Estimates, from a fitted model

Columns: ML-estimated optical dielectric constant; ML-estimated rigidity [GPa]; ML-estimated T_m [K]; ML-estimated formation enthalpy [eV per atom]; ML-estimated total thermal conductivity [W/(m K)]
Sr₂Mg₂Fe₁₂O₂₂: 4.83 57 1642 -2.04 4.84
MnBi₀.₁₃Sb₁.₈₇Te₄: 30.2 16.9 887 -0.25 1.12
Sc₄N₂Se₃: 7.1 44.2 1976 -1.97 5.3
orthorhombic K₂CoSe₂ (Ibam): 3.94 9.7 1064 -1.01 1.53
SrCeGaO₄: 3.82 62 2031 -3.17 2.72
lead monobromide: 7.1 7.8 627 -0.69 1.94
Eu2MnCoO6: 6.4 68 1749 -2.61 2.97
Mg₀.₉₇VNi₀.₀₃F₄: 2.00 45.3 1425 -3.43 3.99